| formula | symmetry | theory | result |
|---|---|---|---|
| monoclinic Y₂Ga₃Ti₂ | C2/m, No. 12 | ML-r²SCAN | 650 nm reflectance 51.6 % |
| monoclinic Be₂Si₂SbP₃ | C2, No. 5 | ML-r²SCAN | net magnetic moment μ 0.000 Bohr magnetons per atom |